Surrogate-model predictions

ML-predicted r2SCAN run on zinc-blende ZnS, Pt_int^0 finished: energy barrier for diffusion (excluding formation) = 0.85 eV
ML-estimated HSE06 run on wurtzite ZnO, Sc_int(+1) finished: activation energy for migration = 1.04 eV
estimated r2SCAN run on BAs [F-43m], -4 state of Ca_B bound to a nearest-neighbour B vacancy, zinc-blende finished: migration barrier = 3.84 eV
ML-predicted hybrid DFT (HSE06) run on rutile O2Sn, vanadium hopping between interstitial positions, charge state +2 finished: migration barrier = 0.98 eV
ML-HSE06 run on AlAs [F-43m], Co migration by the interstitial mechanism, zinc-blende, charge +1 finished: migration enthalpy = 0.64 eV
estimated HSE06 run on Cu2O, mobile interstitial S in the -2 charge state, cuprite finished: energy barrier for diffusion (excluding formation) = 0.38 eV
ML-estimated r2SCAN run on Y2O3, Cl on O moving with a neighbouring V_O in the +1 charge state, bixbyite finished: kinetic barrier to long-range diffusion = 2.71 eV
ML-estimated r2SCAN run on WS2 [P63/mmc], interstitial As atoms [+3], bulk 2H finished: migration barrier = 1.43 eV